Approximate values: calculated results with some random noise added.

We report the approximate HSE06+SOC change in electron Schottky barrier height for the boron interstitial at site 3 (1 Ti, 2 Ge and 1 Si neighbours) in an amorphous Ti0.50(Si,Ge)0.50 contact layer on Si0.5Ge0.5 (sample 4) as 0.17 eV.
The table lists the approximate r2SCAN (VASP, relaxed, spin orbit: False) change in electron Schottky barrier height for In for Si in plane 1 (site 1, with 4 Ti and 3 Si as neighbours) at a contact of amorphous Ti0.50Si0.50 on Si, sample 3 as about 0.02 eV.
Using approximate r2SCAN (VASP, relaxed), we find that the change in electron Schottky barrier height for As for Ge in the film (site 2, with 4 Ti, 1 Ge and 1 Si as neighbours) at a contact of amorphous Ti0.62(Si,Ge)0.38 on Si0.5Ge0.5, sample 2 is about -0.10 eV.
With approximate r2SCAN (VASP, relaxed), the change in electron Schottky barrier height for Se for Si in the film (site 2, with 5 Ti and 2 Si as neighbours) at a contact of amorphous Ti0.50(Si,Ge)0.50 on Si0.5Ge0.5, sample 4 is about 0.15 eV.
Within approximate r2SCAN (VASP, relaxed), the change in electron Schottky barrier height for sample 4 of the contact of amorphous Ti0.33Si0.67 on silicon with Si replaced by Se at plane 1, site 1 (4 Si neighbours) comes to -0.48 eV.
The approximate r2SCAN (VASP, relaxed) result for the change in electron Schottky barrier height of substitutional C on Ge site 1 (3 Ge and 1 Si neighbors) in the film of the amorphous Ti0.50(Si,Ge)0.50/Si0.5Ge0.5 contact (sample 17) is -0.18 eV.
In the case of Al for Si in plane 2 (site 1, with 4 Si as neighbours) at a contact of amorphous Ti0.50Si0.50 on Si, sample 14, the change in electron Schottky barrier height from approximate r2SCAN (VASP, relaxed) is 0.11 eV.
Density functional theory with approximate HSE06+SOC puts the change in electron Schottky barrier height for In for Ge in plane 3 (site 4, with 1 Ti, 1 Ge and 3 Si as neighbours) at a contact of amorphous Ti0.33(Si,Ge)0.67 on Si0.5Ge0.5, sample 4 at about 0.5 eV.
Checked the approximate r2SCAN (Ansatz, on VASP's structure) change in electron Schottky barrier height for B for Si in plane 2 (site 2, with 4 Si as neighbours) at a contact of amorphous Ni0.50Si0.50 on Si, sample 3 and got 0.2 eV.
